ML-HSE06 predicts that Li2HfTeO6 in R3, No. 146 has a bandgap calculated with spin–orbit coupling (SOC) of 5.06 eV.
ML-r²SCAN predicts that TiMnB4 in P6/mmm, No. 191 has a crystallographic density Dx of 4.93 g/cm³.
ML-r2SCAN+rVV10 shifted to the HSE06 gap predicts that SnPb3Se8 in P1, No. 1 has a long-wavelength birefringence of 0.32.
ML-r2SCAN+rVV10 gives Mg5InAs in P1, No. 1 a product of electrical resistivity ρ and carrier mean free path λ of 23.1 ×10⁻¹⁶ Ω m².
ML-r2SCAN+U gives Ti2MoS6 in P-421m, No. 113 a V/N of 19.8 Å³/atom.
ML-r²SCAN predicts that Cu2AuSb in P4/mmm has a best-axis ρλ of 8.9 ×10⁻¹⁶ Ω m².
ML-r²SCAN predicts that HoV2Sn2 in I4/mmm, No. 139 has an ε2 at 633 nm of 19.7.
ML-r2SCAN with HSE06 band edges predicts that interstitial H in Mg2B24C in P-4n2 (in the growth that favours it most) (remark: further charges may be stable) has a charge-state -1 formation energy (EF at the VB maximum) of 5.44 eV.
ML-r²SCAN gives MgCu2Al5 in Immm, No. 71 an ε2^inter(3 eV) of 14.8.
ML-r²SCAN predicts that MgPt2P in Pnma, No. 62 has a reflectance at 450 nm of 44.3 %.
ML-r²SCAN gives ordered Sr0.5Ca0.5Hf0.5Ti0.5O3 in P-1, No. 2 a hole Fröhlich parameter αh of 4.2.
ML-r2SCAN+rVV10 shifted to the HSE06 gap predicts that ThF3Cl in P21212 has a direct optical absorption coefficient α at λ = 589 nm of 0.0 per μm.